# Estimates from a network trained on simulations for materials that may not exist

With an ML model of the study of adsorption in HSE06+D4 (starting from r²SCAN's structures), we obtain for a (001) slab of AlBa<sub>2</sub>O<sub>3</sub>F (space group P4/nmm) an adsorption energy of CO by HSE06+D4 of -0.4 eV.
With ML-r²SCAN with HSE06 band edges, we obtain for the In/diamond(111) metal-semiconductor junction (remark: this method failed a lab check) an electron barrier of 4.1 eV.
Calculations on Cu(111) on Nb-ended Nb2AlC(0001) (211 MAX structure) with ML-r²SCAN+rVV10 (remark: this method failed a lab check) yield a work of separation of 4.3 J/m².
Calculations on the Na<sub>0.5</sub>K<sub>0.5</sub>NbO<sub>3</sub>/PbGe<sub>0.75</sub>Ti<sub>0.25</sub>O<sub>3</sub> interface (substrate: NdGaO<sub>3</sub>(001)) with an ML model of a dielectric-dependent hybrid + SOC (remark: this method failed a lab check) yield an electron barrier from the first layer into the second of 0.6 eV.
Calculations on ZnGaSnBiSb2 (space group P1) with ML-r²SCAN+rVV10 yield a predicted band gap of 0.0 eV.
With ML-DFT (r2SCAN), we obtain for a (10-10) slab of InV<sub>2</sub>N (space group P6<sub>3</sub>/mmc) a work function of 3.9 eV.
Calculations on the (110) surface of GaN (space group F-43m) with ML-DFT (r2SCAN) yield an ionization energy of 5.9 eV.
With ML-DFT (r2SCAN), we obtain for a (041) slab of BiBa<sub>2</sub>N<sub>2</sub> (space group Cmmm) a work function of 2.4 eV.
Calculations on CoSr<sub>2</sub>O<sub>3</sub> (space group Immm) with ML-DFT (r2SCAN) yield a predicted band gap of 0.7 eV.
With ML-DFT (r2SCAN), we obtain for Hf on Ge(111) an interface energy of -1.0 J/m².
Calculations on promethium substituting for calcium in tetragonal garnet calcium metagermanate (in the growth that favours it most) with ML-r²SCAN with HSE06 band edges (remark: further charges may be stable) yield a formation energy with Fermi level in mid gap of -1.0 eV.
Calculations on In0.5625Ga0.4375As0.9375P0.0625/In0.5625Ga0.4375As0.75P0.25 on InP(001) with ML-HSE06 + SOC (remark: this method failed a lab check) yield a hole barrier from the first layer into the second of 0.1 eV.